# Output of a DFT surrogate (not calculations)

Q: What does ML-hybrid DFT (HSE06) give for KPdSe<sub>3</sub>U (Cmcm, no. 63)?
A: The predicted electronic band gap is 0.26 eV.

Q: What does ML-hybrid DFT (HSE06) give for AsBi<sub>3</sub>Ca<sub>8</sub>P<sub>5</sub>Sb (I-4, no. 82)?
A: The predicted electronic band gap is 0.22 eV.

Q: What does ML-G0W0 with spin-orbit coupling give for Br<sub>6</sub>Cs<sub>2</sub>NaTl (Fm-3m, no. 225)?
A: The predicted electronic band gap is 2.87 eV.

Task: estimate the ML-hybrid DFT (HSE06) result for La4Gd2W9O36 (P1).
Answer: predicted electronic band gap 5.48 eV

Q: What does ML-hybrid DFT (HSE06) give for CaGeHNaO<sub>4</sub> (P2<sub>1</sub>, no. 4)?
A: The predicted electronic band gap is 5.59 eV.

Q: What does ML-GW (G₀W₀@r2SCAN) give for cubic samarium oxide (remark: 4f levels left out)?
A: The predicted electronic band gap is 5.77 eV.

Q: What does ML-hybrid DFT (HSE06) give for Mn<sub>6</sub>Te<sub>14</sub>V<sub>3</sub> (P-3m1, no. 164)?
A: The predicted electronic band gap is 0.00 eV.

Q: What does ML-hybrid DFT (HSE06) give for NiO<sub>4</sub>Sr<sub>3</sub> (I-43m, no. 217)?
A: The predicted electronic band gap is 4.06 eV.

Task: estimate the ML-hybrid DFT (HSE06) result for O<sub>4</sub>PtZr (P-42<sub>1</sub>m, no. 113).
Answer: predicted electronic band gap 2.66 eV

Q: What does ML-hybrid DFT (HSE06) give for La10Y5Sb12S3 (I4mm)?
A: The predicted electronic band gap is 0.00 eV.

Q: What does ML-hybrid DFT (HSE06) give for As<sub>2</sub>Bi<sub>2</sub>Pd<sub>7</sub>Rh (I4/mmm, no. 139)?
A: The predicted electronic band gap is 0.00 eV.

Q: What does ML-hybrid DFT (HSE06) give for BNa<sub>2</sub>S<sub>3</sub>Tl (Pmmn, no. 59)?
A: The predicted electronic band gap is 3.03 eV.

Task: estimate the ML-HSE06 with spin-orbit coupling result for AgGaO<sub>4</sub>Zn<sub>2</sub> (Pmn2<sub>1</sub>, no. 31).
Answer: predicted electronic band gap 1.89 eV

Q: What does ML-PBE0 give for O<sub>6</sub>SeSr<sub>2</sub>Zn (P1, no. 1)?
A: The predicted electronic band gap is 4.50 eV.

Task: estimate the ML-hybrid DFT (HSE06) result for Cl<sub>6</sub>I<sub>6</sub>K<sub>2</sub>Pt<sub>3</sub>Ti (C2/m, no. 12).
Answer: predicted electronic band gap 1.76 eV

Task: estimate the ML-hybrid DFT (HSE06) result for Mo<sub>3</sub>O<sub>4</sub>S<sub>2</sub> (P3m1, no. 156).
Answer: predicted electronic band gap 1.48 eV

Q: What does ML-hybrid DFT (HSE06) give for NiHf3S6 (R3)?
A: The predicted electronic band gap is 1.22 eV.

Q: What does ML-hybrid DFT (HSE06) give for ordered Sr<sub>0.5</sub>Ca<sub>1.5</sub>ZnO<sub>3</sub> (R3m, no. 160)?
A: The predicted electronic band gap is 4.01 eV.

Task: estimate the ML-GW (G₀W₀@r2SCAN) result for CaCd<sub>2</sub>K<sub>2</sub>S<sub>4</sub> (C2/m, no. 12).
Answer: predicted electronic band gap 3.62 eV

Q: What does ML-hybrid DFT (HSE06) give for Cs2TlGe (I41cd)?
A: The predicted electronic band gap is 0.32 eV.

Q: What does ML-hybrid DFT (HSE06) give for As<sub>2</sub>CaNi (Im-3m, no. 229)?
A: The predicted electronic band gap is 0.00 eV.

Task: estimate the ML-hybrid DFT (HSE06) result for elpasolite Br<sub>6</sub>Cs<sub>2</sub>GdLi.
Answer: predicted electronic band gap 5.14 eV

Q: What does ML-hybrid DFT (HSE06) give for BaYTm5S12 (Pnma) (remark: 4f levels left out)?
A: The predicted electronic band gap is 1.54 eV.

Task: estimate the ML-hybrid DFT (HSE06) result for Ag<sub>2</sub>CdGeS<sub>4</sub> (I-4, no. 82).
Answer: predicted electronic band gap 1.88 eV

Q: What does ML-hybrid DFT (HSE06) give for SbScSn<sub>5</sub>Te<sub>9</sub> (Cm, no. 8)?
A: The predicted electronic band gap is 0.38 eV.

Q: What does ML-hybrid DFT (HSE06) give for Ag<sub>2</sub>AlNi<sub>2</sub>S<sub>8</sub>Si<sub>3</sub> (I-42m, no. 121)?
A: The predicted electronic band gap is 1.29 eV.

Task: estimate the ML-hybrid DFT (HSE06) result for Bi2NiO6 (C2/m).
Answer: predicted electronic band gap 0.78 eV

Task: estimate the ML-hybrid DFT (HSE06) result for C<sub>6</sub>H<sub>16</sub>HgBr<sub>14</sub>O<sub>10</sub> (P-1, no. 2).
Answer: predicted electronic band gap 3.24 eV

Q: What does ML-hybrid DFT (HSE06) give for Ba<sub>3</sub>CrO<sub>9</sub>Ta<sub>2</sub> (P-3m1, no. 164)?
A: The predicted electronic band gap is 0.00 eV.

Task: estimate the ML-hybrid DFT (HSE06) result for AlHf<sub>2</sub>Pd<sub>2</sub>Sn (I-42d, no. 122).
Answer: predicted electronic band gap 0.00 eV

Q: What does ML-hybrid DFT (HSE06) give for Sr10H5IS3 (P-1)?
A: The predicted electronic band gap is 0.00 eV.

Task: estimate the ML-hybrid DFT (HSE06) result for ordered Na<sub>1.5</sub>Li<sub>1.5</sub>As (R-3m, no. 166).
Answer: predicted electronic band gap 1.30 eV